These calculated values have been blurred a little, so none is exact

Within approximate HSE06, substitutional Nb on the Hf sublattice in monoclinic HfO2 is found to have a +1/0 thermodynamic level (from VBM) of 4.07 eV.

Within approximate HSE06, interstitial H next to an empty N lattice site in β-Si3N4 is found to have a -2/-3 level relative to the VBM of 6.05 eV.

Within approximate HSE06, O on N's site next to a vacancy of N in cubic BN (remark: O_N–v_N(-2) can rearrange into a lower defect; O_N–v_N(-2) has rearranged away from the named sites; O_N–v_N can rearrange into a lower defect; at or just beyond a band edge in HSE06) is found to have a transition level above valence band (0/-2) of 6.15 eV.

A single La atom replacing Al with the Ti_Al substitutional defect as its nearest neighbour in α-Al2O3 was studied in approximate HSE06, where its +3/+2 level relative to the VBM equals -0.33 eV.

Within approximate HSE06, the C_i defect as a nearest neighbour of the Al-on-Si substitution in diamond cubic Si [Fd-3m] (remark: Al_Si–C_i can rearrange into a lower defect) is found to have a ε(0/-1) above the valence band maximum of 0.98 eV.

Within approximate HSE06, arsenic replacing a nitrogen atom in wurtzite AlN (remark: As_N can rearrange into a lower defect) is found to have a location of ε(+2/+1) above the valence band edge of 0.63 eV.

Within approximate HSE06, substitutional La on the Zr sublattice next to N in place of one O atom in monoclinic ZrO2 (remark: the host may rearrange around La_Zr–N_O(+4)) is found to have a E(+4/+3) − E_VBM of 1.14 eV.

Within approximate HSE06, As on Si's site next to a vacancy of Si in 4H-SiC (remark: As_Si–v_Si can rearrange into a lower defect) is found to have a transition level above valence band (-1/-2) of 2.5 eV.

The first-neighbour pair formed by Mg on the Hf sublattice and substitutional Sc on the Hf site in HfZrO4 [Pc] (an ordered alloy) was studied in approximate HSE06 (remark: the host may rearrange around Mg_Hf–Sc_Hf(+2); the host may rearrange around Mg_Hf–Sc_Hf(+1)), where its ε(+2/+1) above the valence band maximum equals 0.42 eV.

The nearest-neighbour pair of a single H interstitial and La on the Ca sublattice in CaF2 [Fm-3m] was studied in approximate HSE06 (remark: the host may rearrange around La_Ca–H_i(-1)), where its ε(0/-1) − E_V equals 8.73 eV.

A missing Ga atom next to an extra, interstitial F atom in wurtzite GaN [P63mc] was studied in approximate HSE06 (remark: v_Ga–F_i(0) can rearrange into a lower defect; v_Ga–F_i can rearrange into a lower defect), where its energy of the +1/0 transition above the valence band top equals 1.34 eV.

Ti substituting for Mg paired with a vacant O site at nearest-neighbour distance in MgO [Fm-3m] was studied in approximate HSE06 (remark: Ti_Mg–v_O(+4) may not be converged), where its thermodynamic +4/+3 level above the valence band equals 1.9 eV.